ML estimates for known or invented materials.

When the (201) surface of LaGdO₃ [No. 62] is calculated with ML-r2SCAN, the γ_surf is 1.09 J/m2.